## C6H14N8O4 in P21/c
ML-r2SCAN+rVV10 results
m<sub>e</sub>*: 6 mₑ

## orthorhombic CsV<sub>2</sub>Ga<sub>3</sub>Ag<sub>2</sub>O<sub>11</sub> in Cmcm
ML-r2SCAN results
m<sub>e</sub>*: 4 mₑ

## monoclinic K<sub>4</sub>CeTl<sub>5</sub>Co<sub>6</sub>Br<sub>30</sub> in C2/c
ML-r2SCAN+U+rVV10 results
m<sub>e</sub>*: 27 mₑ

## rhombohedral MgMnFeTaO<sub>6</sub> in R3
ML-r2SCAN+U results
m<sub>e</sub>*: 13 mₑ

## tetragonal Ba<sub>2</sub>AgScO<sub>4</sub> in P4/mmm
ML-r2SCAN+rVV10 results
m<sub>e</sub>*: 0.9 mₑ

## trigonal AgGaGeS<sub>4</sub> in P3c1
ML-r2SCAN+rVV10 results
m<sub>e</sub>*: 0.3 mₑ

## monoclinic Sn<sub>3</sub>Te<sub>2</sub>Cl<sub>2</sub> in C2/m
ML-r2SCAN+rVV10 results
m<sub>e</sub>*: 0.26 mₑ

## Re2H3RuC6O8 in P21/c
ML-r2SCAN+rVV10 results
m<sub>e</sub>*: 8 mₑ

## monoclinic Cs<sub>2</sub>LiNiF<sub>6</sub> in C2/m
ML-r2SCAN+U results
m<sub>e</sub>*: 18 mₑ

## triclinic H<sub>3</sub>C<sub>2</sub>S<sub>2</sub>O in P-1
ML-r2SCAN+rVV10 results
m<sub>e</sub>*: 2.4 mₑ

## tetragonal Sr<sub>2</sub>BiTaO<sub>6</sub> in P4mm
ML-r2SCAN results
m<sub>e</sub>*: 0.5 mₑ

## SiHCl4F in P21/c
ML-r2SCAN+rVV10 results
m<sub>e</sub>*: 0.6 mₑ

## triclinic BiCu<sub>3</sub>O<sub>4</sub> in P-1
ML-r2SCAN+rVV10 results
m<sub>e</sub>*: 2.4 mₑ

## monoclinic InSn<sub>4</sub>Bi<sub>3</sub>S<sub>10</sub> in Cm
ML-r2SCAN+rVV10, without spin-orbit coupling, over all directions results
m<sub>e</sub>*: 0.4 mₑ

## orthorhombic Bi<sub>2</sub>Y<sub>2</sub>La<sub>2</sub>O<sub>9</sub> in Pbam
ML-r2SCAN results
m<sub>e</sub>*: 1.0 mₑ

## monoclinic Al<sub>2</sub>TlHgF<sub>12</sub> in P2<sub>1</sub>
ML-r2SCAN results
m<sub>e</sub>*: 9 mₑ

## orthorhombic Yb<sub>3</sub>RhO<sub>6</sub> in Cmc2<sub>1</sub>
ML-r2SCAN+rVV10 results
m<sub>e</sub>*: 42 mₑ

## monoclinic C<sub>12</sub>H<sub>12</sub>S<sub>2</sub>O<sub>3</sub> in C2/m
ML-r2SCAN+rVV10 results
m<sub>e</sub>*: 5 mₑ

## monoclinic ordered Rb<sub>0.5</sub>K<sub>1.5</sub>CdSn in Pm
ML-r2SCAN results
m<sub>e</sub>*: 0.6 mₑ

## monoclinic Li<sub>3</sub>LaW<sub>2</sub>N<sub>6</sub> in C2/m
ML-r2SCAN results
m<sub>e</sub>*: 0.9 mₑ

## tetragonal Hf<sub>2</sub>TiSiO<sub>8</sub> in I-4
ML-r2SCAN+rVV10, without spin-orbit coupling, over all directions results
m<sub>e</sub>*: 5 mₑ

## LaBiCu2O2Se2 in P4mm
ML-r2SCAN, without spin-orbit coupling, over all directions results
m<sub>e</sub>*: 0.21 mₑ

## orthorhombic Ba<sub>3</sub>NpN<sub>4</sub> in Pmn2<sub>1</sub>
ML-r2SCAN results
m<sub>e</sub>*: 2.5 mₑ

## KPr(SO4)2 in P-1
ML-r2SCAN results
m<sub>e</sub>*: 6 mₑ